Estimates for ideal, clean interfaces

estimated r2SCAN+rVV10 run on Sb₂Se₃(100) (Pnma)/SrO(100) (Fm3̄m) finished: work of separation = 0.3 J/m²
estimated r2SCAN+rVV10 run on W(100) (Im3̄m)/CoGe(100) (C2/m) finished: work of separation = 4.3 J/m²
estimated r2SCAN+rVV10 run on wurtzite-type BeO(112̄0) with a Zn(0001) overlayer (remark: this method failed a lab check: a work of adhesion's change between two substrates) finished: work of separation = 0.3 J/m²
estimated r2SCAN+rVV10 run on Co(100) (Fm3̄m)/ZrSiS(001) (P4/nmm) finished: work of separation = 2.3 J/m²
estimated r2SCAN+rVV10 run on scheelite-type BaWO₄(001) with a Ru(0001) overlayer (remark: this method failed a lab check: a work of adhesion's change between two substrates) finished: work of separation = 0.9 J/m²
estimated r2SCAN+rVV10 run on PdGe(011) (Pnma)/FePt(101) (P4/mmm) finished: work of separation = 2.5 J/m²
estimated r2SCAN+rVV10 run on molybdenum disilicide-type MoSi₂(001) with a CoAl(110) overlayer (remark: this method has passed no lab check, and failed one on pairs that react) finished: work of separation = 3.8 J/m²
estimated r2SCAN+rVV10 run on P63/mcm Zr5Ge3(10-10) on R-3m KHoS2(10-14) (remark: this method failed a lab check: work of separation) finished: work of separation = 1.6 J/m²
estimated r2SCAN+rVV10 run on Pnma Co2Si(001) on Cmc21 Mg2PN3(100) (remark: this method failed a lab check: work of separation) finished: work of separation = 1.3 J/m²
estimated r2SCAN+rVV10 run on TaP(103) (I4₁md)/LaTe(100) (Fm3̄m) finished: work of separation = 1.7 J/m²
estimated r2SCAN+rVV10 run on MnIr(110) (P4/mmm)/La₂Zr₂O₇(110) (Fd3̄m) (remark: this method failed a lab check: work of separation) finished: work of separation = 1.2 J/m²
estimated r2SCAN+rVV10 run on GdSb(100) (Fm3̄m)/Cr₃C₂(001) (Pnma) finished: work of separation = 2.8 J/m²